Surrogate-model predictions

compound & theory & remark & work of separation [J/m²] \\
\hline
film of TiSi$_{2}$(010) (Fddd) on AlF$_{3}$(10-11) & ML-estimated r2SCAN+rVV10 & this method failed a lab check: work of separation & 0.9 \\